Formula, Space group, Method, Root-mean-square Fermi velocity [×10⁵ m/s]
Sc2PdIr3Zn4, "P-4m2, #115", ML-r2SCAN, 5.26
LiSn2Se, "R-3m, #166", ML-r²SCAN+rVV10, 8.9
Sc3InFeW2N3, "C2, #5", ML-r2SCAN, 2.99
HfTi2P6, "P6/mmm, #191", ML-r2SCAN, 4.58
ZnV5Se4, I4/m, ML-r2SCAN, 1.87
SrAuAl6, P4/mmm, ML-r2SCAN, 8.5
K3CePu3S8, Fmmm, ML-r²SCAN+rVV10, 0.507
BaAu4Zn2, "I4/mmm, #139", ML-r2SCAN, 7.9
Sc3MnCu2Ag2, "P4/mmm, #123", ML-r2SCAN, 4.10
Pd5RhP, P4/mmm, ML-r2SCAN, 4.08
YbAuGa2B, Imm2, ML-r2SCAN, 4.71
Sc3Co3Ni2Ge4, "Ama2, #40", ML-r2SCAN, 2.02
Hf3VPd, "Ima2, #46", ML-r2SCAN, 1.75
Ba2MoGeIr2, "Fmmm, #69", ML-r2SCAN, 3.32
RhAl8, "I4/mmm, #139", ML-r2SCAN, 8.8
Sr2BiS3, "Immm, #71", ML-r²SCAN+rVV10, 10.0